A fitted model's guesses for known or invented materials.

At the ML-DFT (r2SCAN) level, tetragonal W₂Rh₉Zn [P4/mmm] shows a plasma frequency ωp of 4.7 eV.